Surrogate-model predictions

Task: estimate the surrogate r2SCAN+rVV10 result for a rhombohedral LaCuO3 (10-14)/cubic ScPtSb (110) junction (remark: this method failed a lab check: work of separation).
Answer: work of separation 3 J/m²

Q: What does surrogate r2SCAN+rVV10 give for a cubic niobium-germanium (100)/hexagonal hafnium (10-10) junction?
A: The work of separation is 4.49 J/m².

Q: What does surrogate r2SCAN+rVV10 give for R32 Ni3S2(01-12) on Pm-3m YPd3(100)?
A: The work of separation is 2.85 J/m².

Q: What does surrogate r2SCAN+rVV10 give for Pca21 ZrO2(100) on I4/mmm Ba4Sb2O(001)?
A: The work of separation is 0.99 J/m².

Task: estimate the surrogate r2SCAN+rVV10 result for a tetragonal Na4OI2 (001)/tetragonal hafnium silicate (110) junction.
Answer: work of separation 0.35 J/m²

Q: What does surrogate r2SCAN+rVV10 give for R-3m RbSmSe2(10-11) on Pnna BiTaO4(110)?
A: The work of separation is 0.76 J/m².

Q: What does surrogate r2SCAN+rVV10 give for a cubic vanadium nitride (100)/monoclinic zirconia (11-1) junction (remark: this method failed a lab check: work of separation)?
A: The work of separation is 1.59 J/m².

Task: estimate the surrogate r2SCAN+rVV10 result for a cubic nickel disilicide (111)/hexagonal palladium monotelluride (0001) junction.
Answer: work of separation 2.56 J/m²

Q: What does surrogate r2SCAN+rVV10 give for a tetragonal BaNb4O6 (001)/cubic chromium nitride (100) junction (remark: this method failed a lab check: work of separation)?
A: The work of separation is 2.72 J/m².

Task: estimate the surrogate r2SCAN+rVV10 result for a hexagonal manganese antimonide (10-10)/cubic strontium fluoride (110) junction (remark: this method failed a lab check: work of separation).
Answer: work of separation 0.4 J/m²

Q: What does surrogate r2SCAN+rVV10 give for a cubic ScPd3 (111)/rhombohedral sodium nitrate (0001) junction (remark: this method failed a lab check: work of separation)?
A: The work of separation is 0.64 J/m².

Q: What does surrogate r2SCAN+rVV10 give for a tetragonal dititanium nitride (110)/tetragonal silver hexafluorotantalate (110) junction (remark: this method failed a lab check: work of separation)?
A: The work of separation is 2.32 J/m².